Estimates from a network trained on simulations for materials that may not exist (not calculations).

We ran ML-r2SCAN with HSE06 band edges on the ScPd–InGaAs2(001) interface (remark: this method failed a lab check) and found that its Schottky barrier Φn is -0.3 eV. When the ZrNi–silicon(001) interface is calculated with ML-r2SCAN with HSE06 band edges (remark: this method failed a lab check), the Schottky barrier Φn is 0.3 eV. We ran ML-r2SCAN with HSE06 band edges on the HfSn–silicon(110) interface, with Au segregation (remark: this method failed a lab check) and found that its Schottky barrier Φn is 0.4 eV. When the ZrRu2–zinc telluride (001) interface is calculated with ML-r2SCAN with HSE06 band edges (remark: this method failed a lab check), the Schottky barrier Φn is 1.2 eV. We ran ML-r2SCAN with HSE06 band edges on the lanthanum dicarbide–AlGaN2(000-1) interface (remark: this method failed a lab check) and found that its Schottky barrier Φn is 1.9 eV. When the ErGa2–silicon(001) interface, with Ba segregation is calculated with ML-r2SCAN with HSE06 band edges (remark: this method failed a lab check; 4f levels left out), the Schottky barrier Φn is 0.2 eV. When the VCoSi–indium phosphide (001) interface is calculated with ML-r2SCAN with HSE06 band edges (remark: this method failed a lab check), the Schottky barrier Φn is 0.4 eV. When the BeCu–zinc oxide (000-1) interface is calculated with ML-r2SCAN with HSE06 band edges (remark: this method failed a lab check), the Schottky barrier Φn is 0.2 eV. When HfW2 on CdZnTe2(110) is calculated with ML-r2SCAN with HSE06 band edges (remark: this method failed a lab check), the Schottky barrier Φn is 0.4 eV. When the HfMo2–gallium nitride (10-10) interface is calculated with ML-r2SCAN with HSE06 band edges (remark: this method failed a lab check), the Schottky barrier Φn is 0.7 eV. When the vanadium dihydride–H-terminated diamond(111) interface is calculated with ML-r2SCAN with HSE06 band edges (remark: this method failed a lab check), the Schottky barrier Φn is 4.8 eV. When LaGa2 on Cd2SeTe(001) is calculated with ML-r2SCAN with HSE06 band edges (remark: this method failed a lab check), the Schottky barrier Φn is -0.3 eV. We ran ML-r2SCAN with HSE06 band edges on the ScRh3–β-Ga2O3(010) interface (remark: this method failed a lab check) and found that its Schottky barrier Φn is 0.3 eV. We ran ML-r2SCAN with HSE06 band edges on Ti3Rh5 on InAlAs2(001) (remark: this method failed a lab check) and found that its Schottky barrier Φn is 0.6 eV. When the Ta2Co–germanium(111) interface is calculated with ML-r2SCAN with HSE06 band edges (remark: this method failed a lab check), the Schottky barrier Φn is 0.6 eV. We ran ML-r2SCAN with HSE06 band edges on the pentavanadium trisilicide–4H-SiC(0001) interface (remark: this method failed a lab check) and found that its Schottky barrier Φn is 1.2 eV. When the Ag3Sb–zinc oxide (0001) interface is calculated with ML-r2SCAN with HSE06 band edges (remark: this method failed a lab check), the Schottky barrier Φn is -0.2 eV. We ran ML-r2SCAN with HSE06 band edges on the ZrNi–silicon(001) interface, with Ir segregation (remark: this method failed a lab check) and found that its Schottky barrier Φn is 0.4 eV. When the Ti3Pd5–silicon(001) interface, with Al segregation is calculated with ML-r2SCAN with HSE06 band edges (remark: this method failed a lab check), the Schottky barrier Φn is 0.5 eV. We ran ML-r2SCAN with HSE06 band edges on the PtTe–germanium(111) interface (remark: this method failed a lab check) and found that its Schottky barrier Φn is 0.7 eV. When the V3Ir–silicon(110) interface, with Sn segregation is calculated with ML-r2SCAN with HSE06 band edges (remark: this method failed a lab check), the Schottky barrier Φn is 0.5 eV. When the Mg2La–indium phosphide (001) interface is calculated with ML-r2SCAN with HSE06 band edges (remark: this method failed a lab check), the Schottky barrier Φn is 0.0 eV. When the rhodium dioxide–3C-SiC(110) interface is calculated with ML-r2SCAN with HSE06 band edges (remark: this method failed a lab check), the Schottky barrier Φn is 1.0 eV. When the Lu5Si3–silicon(001) interface, with Pt segregation is calculated with ML-r2SCAN with HSE06 band edges (remark: this method failed a lab check), the Schottky barrier Φn is 0.2 eV.